Machine-learning estimates, not calculations

Within estimated HSE06, K on Hf's site next to Mg on Hf's site in monoclinic HfO2 is found to have a pair binding energy (K_Hf(0) + Mg_Hf(0) → K_Hf–Mg_Hf(0)) of 1.7 eV.